Provenance: each value below was estimated by a machine-learned model emulating the named method, and none was calculated or measured. Some random noise has been added.

Note that the surrogate HSE06 binding energy (cost of moving the two defects far apart, all species neutral) for the Al adatom and a single S adatom side by side in MoS2 monolayer is 2.6 eV.
If surrogate r²SCAN is used for an extra B atom between lattice sites at an interface site in the ScPd3/Si (100) stack (remark: an idealized interface), the resulting segregation energy (energy change on moving the dopant from inside the semiconductor to its most stable interface site) is -2.29 eV.
The short answer is that the surrogate r²SCAN segregation energy (dopant energy at the best interface site minus that inside the semiconductor) for the Bi_Si substitutional defect at the interface of Si (100) with an overlayer of HfSn (remark: an idealized interface) is -1.4 eV.
Property: relaxed work of separation (impurity left on the energetically preferred surface); system: RuAl (110) bonded to rutile-type IrO2 (110) with Cl at 13.3 atoms per nm² in between (remark: this method has passed no lab check, and failed one on pairs that react); surrogate r2SCAN+rVV10 value: 1.65 J/m^2.
Note on an interface holding 7.2 F atoms per square nanometre between Ir (111) and delafossite-type PtCoO2 (01-12) (remark: this method has passed no lab check, and failed one on pairs that react): work of separation (relaxed, with the impurity staying on whichever surface gives the lower energy) with surrogate r2SCAN+rVV10 is about 0.4 J/m^2.
With exchange and correlation described by surrogate HSE06, the E_bind (positive = bound) for neutral pair from neutral constituents for a carbon-for-arsenic substitution paired with a gold-for-gallium substitution (C_As–Au_Ga) in CuAu-I ordered InGaAs2 (P-4m2, no. 115, an ordered alloy) is 0.52 eV.
The table lists the surrogate r2SCAN+rVV10 interfacial work of separation (both surfaces relaxed, impurity retained by the one that binds it more strongly) for Pt (111) on Ga2O3 (100) (β-gallia type) with a sheet density of 5.7e14 N atoms per cm² between them (remark: this method failed a lab check: a work of adhesion's change between two substrates) as about 0.33 J/m^2.
Note on Ni on La's site next to interstitial Ta in hexagonal La2O3 (P-3m1): E_bind for neutral pair from neutral constituents (energy released on pairing) with surrogate HSE06 is 5.08 eV.
Evaluating the pair binding energy for neutral defects (positive = bound) for Be on Zr's site next to interstitial H in ZrSiO4 (I41/amd) with surrogate HSE06 gives about 5.8 eV.
According to surrogate r²SCAN, the segregation energy per atom (most stable interface position minus a position inside the semiconductor) for WGe2 on Si (111) with a single Se atom replacing Si at the interface (remark: an idealized interface) equals -2.0 eV.
System: CaBi2 on Si (100) with F at an interstitial site at the interface (remark: an idealized interface); functional: surrogate r²SCAN; segregation energy per dopant atom: -3.0 eV.
Surrogate HSE06 | the fluorine-vacancy pair (F_O–v_O) in zircon-type HfSiO₄ | E_b for neutral pair from neutral constituents (> 0 is attractive) | 0.8 eV
